Task: estimate the ML-r2SCAN+U result for Ba3Co8Ge3O21 (space group P-1).
Answer: electron effective mass 8 mₑ